Machine-learning estimates, not calculations

surrogate r2SCAN+rVV10 predicts that Pm-3m VRh3(111) on P6/mmm AlB2(0001) has an interface separation energy of 4.7 J/m2.
surrogate r2SCAN+rVV10 gives I4/mcm Mo5Ge3(110) on Pm-3m HoRh(111) an interface separation energy of 3.6 J/m2.
surrogate r2SCAN+rVV10 predicts that tetragonal Ti$_5$Te$_4$(100) covered by cubic LiZn(110) has an interface separation energy of 0.8 J/m2.
surrogate r2SCAN+rVV10 predicts that NaCl-type KI(100) covered by trigonal SrZn$_2$P$_2$(0001) has an interface separation energy of 0.4 J/m2.